Estimated by a model fitted to DFT

We ran ML-predicted r2SCAN+rVV10 on Sr(111) on RuSi(110) (caesium chloride structure) (remark: this method has passed no lab check, and failed one on pairs that react) and found that its work of separation is 1.92 J/m².
We ran ML-predicted r2SCAN+rVV10 on trigonal PtSe₂(0001)/hexagonal Zr(0001) and found that its work of separation is 2.39 J/m².
When cubic HfW₂(111)/cubic CoSi₂(110) is calculated with ML-predicted r2SCAN+rVV10, the work of separation is 4.78 J/m².
When body-centered tetragonal In(101)/orthorhombic LaYO₃(001) is calculated with ML-predicted r2SCAN+rVV10 (remark: this method failed a lab check: work of separation), the work of separation is 0.91 J/m².
We ran ML-predicted r2SCAN+rVV10 on hexagonal NbB₂(0001)/SnSe(100) (Pnma) (remark: this method failed a lab check: work of separation) and found that its work of separation is 2.39 J/m².
When monoclinic Pt₃Si(110)/cubic YMg(110) is calculated with ML-predicted r2SCAN+rVV10, the work of separation is 3.77 J/m².
When hexagonal AuSn(0001)/CsCl-type TbZn(111) is calculated with ML-predicted r2SCAN+rVV10, the work of separation is 3.1 J/m².
We ran ML-predicted r2SCAN+rVV10 on marcasite-type CuSe₂(001)/orthorhombic NiSi(011) and found that its work of separation is 1.93 J/m².
We ran ML-predicted r2SCAN+rVV10 on Fm-3m Au(100) on P21/c NdS2(010) (remark: this method failed a lab check: work of separation) and found that its work of separation is 1.01 J/m².
When tetragonal MnPd(110)/orthorhombic ZrSi(001) is calculated with ML-predicted r2SCAN+rVV10, the work of separation is 3 J/m².
When Nb(110)/TaN(110) (rock salt type) is calculated with ML-predicted r2SCAN+rVV10 (remark: this method has passed no lab check, and failed one on pairs that react), the work of separation is 4.24 J/m².
We ran ML-predicted r2SCAN+rVV10 on cubic YPt₃(100)/hexagonal YB₂(11-20) and found that its work of separation is 4.08 J/m².
When fcc Pd(100)/L21 Co₂FeAl(110) is calculated with ML-predicted r2SCAN+rVV10, the work of separation is 4.47 J/m².
When trirutile MgSb₂O₆(001)/anti-PbCl2-type Cs₂S(100) is calculated with ML-predicted r2SCAN+rVV10, the work of separation is 0.8 J/m².
We ran ML-predicted r2SCAN+rVV10 on F-43m GaSb(100) on I4/mmm Ba2ZnN2(001) and found that its work of separation is 1.45 J/m².
When P42/mnm MoO2(100) on Pnma Sr2Ge(001) is calculated with ML-predicted r2SCAN+rVV10 (remark: this method failed a lab check: work of separation), the work of separation is 1.52 J/m².
When cubic CoSi(110)/orthorhombic Rb₂PtS₂(011) is calculated with ML-predicted r2SCAN+rVV10 (remark: this method failed a lab check: work of separation), the work of separation is 0.77 J/m².
We ran ML-predicted r2SCAN+rVV10 on trigonal NiTe₂(0001)/tetragonal Sn(110) and found that its work of separation is 0.72 J/m².
When β-Ta₂N(10-10)/hexagonal NiAs(10-10) is calculated with ML-predicted r2SCAN+rVV10, the work of separation is 2.92 J/m².
We ran ML-predicted r2SCAN+rVV10 on half-Heusler NdPdBi(110)/stannite Cu₂CdSnTe₄(101) and found that its work of separation is 1.31 J/m².
When I4/mmm K2MgH4(001) on P63/mmc MnTe(10-10) is calculated with ML-predicted r2SCAN+rVV10, the work of separation is 0.29 J/m².
When I4/mcm Pt3Ge(112) on Pm-3m TbMg(110) is calculated with ML-predicted r2SCAN+rVV10, the work of separation is 3.99 J/m².
We ran ML-predicted r2SCAN+rVV10 on Pm-3m PrMg(110) on R-3m KErTe2(10-14) (remark: this method failed a lab check: work of separation) and found that its work of separation is 0.98 J/m².
When Fm-3m ErAs(100) on Fm-3m HfC(100) is calculated with ML-predicted r2SCAN+rVV10, the work of separation is 1.17 J/m².